| Formula | Symmetry | Method | Elastic shear modulus [GPa] |
|---|---|---|---|
| Tl2Ag2ThS4 | C2/m | ML-r²SCAN+rVV10 | 15.9 |